Surrogate-model predictions

With ML-HSE06, we obtain for Zn at a site normally held by Sn in the first coordination shell of Nb occupying one Sn site in litharge-type SnO a binding energy with the Fermi level at mid-gap of 0.38 eV.
With ML-hybrid DFT (HSE06), we obtain for a W substitutional on Ga complexed with the vanadium interstitial in IGZO (space group P2/m) (ordered alloy structure) a binding energy (positive if they attract) (W_Ga(+1) + vanadium_i(0) → W_Ga–vanadium_i(+1)) of 0.72 eV.
With ML-HSE06, we obtain for the nearest-neighbour pair of Ta occupying one Si site and substitutional P on the Si site in ZrSiO4 (space group I41/amd) (remark: shallow levels aren't counted) a transition level above valence band (+2/0) of 4.95 eV.
Calculations on an interstitial Co atom next to the V_P defect in zinc-blende GaP (space group F-43m) with ML-predicted HSE06 (remark: shallow levels aren't counted) yield an energy of the +2/0 transition below the conduction band bottom of 1.64 eV.
With ML-HSE06, we obtain for Ga replacing an O atom next to W on the Hf site in HfSiO4 (space group I41/amd) (remark: shallow levels aren't counted) a -4/-5 charge-state transition energy above the VBM of 6.85 eV.
With ML-predicted HSE06, we obtain for the Zn_Ge-Li_i complex in germanium a binding energy (positive if they attract) (Zn_Ge(-2) + Li_i(+1) → Zn_Ge–Li_i(-1)) of 0.71 eV.
With ML-HSE06, we obtain for a complex of Cl substituting for N and substitutional Nb on the Ga sublattice in wurtzite GaN an energy released by the reaction Cl_N(+2) + Nb_Ga(0) → Cl_N–Nb_Ga(+2) of 0.53 eV.
Calculations on the Cu_i-Fe_i pair in α-Al2O3 with surrogate HSE06 (remark: shallow levels aren't counted) yield a ε(+5/+4) − E_V of 1.05 eV.
Calculations on sodium in place of one zirconium atom next to yttrium substituting for zirconium in monoclinic ZrO2 with estimated HSE06 yield a pair binding energy for a Fermi level at the conduction band's bottom of -0.46 eV.
Calculations on Ba at a site normally held by Hf as a nearest neighbour of a single C atom replacing Hf in Hf0.5Zr0.5O2 in hafnia's polar orthorhombic form, with Hf and Zr in alternate (001) planes with estimated HSE06 (remark: shallow levels aren't counted) yield a 0/-2 ionization level above the VBM of 1.89 eV.
Calculations on Li on Ga moving with a neighbouring V_Ga in charge state -1 in GaSb (space group F-43m) (zinc-blende) with estimated r2SCAN yield a kinetic barrier to long-range diffusion of 1.48 eV.
With estimated HSE06, we obtain for the nearest-neighbour pair of an extra Cl atom between lattice sites and substitutional Ti on the W site in 2H-WSe2 (remark: shallow levels aren't counted) a 0/-1 level, VBM-referenced of 0.31 eV.
With ML-HSE06, we obtain for a Sn atom occupying an In site paired with a Mn_i interstitial in bixbyite In2O3 (remark: shallow levels aren't counted) a +2/+1 ionization level above the VBM of 2.19 eV.
Calculations on the first-neighbour pair formed by K at a site normally held by Sn and the S-on-O substitution in rutile SnO2 with ML-estimated HSE06 yield a binding energy of the +4 complex of 5.55 eV.
Calculations on one K atom in an interstitial position directly beside the Ca_Al substitutional defect in wurtzite AlN with ML-predicted HSE06 (remark: shallow levels aren't counted) yield a ε(+1/0) above the valence band maximum of 0.68 eV.
With ML-HSE06, we obtain for the Ti-on-Hf substitution with substitutional Nb on the Hf site as its nearest neighbour in monoclinic HfO2 (space group P21/c) (remark: shallow levels aren't counted) a +1/0 thermodynamic level below the CBM of 2.21 eV.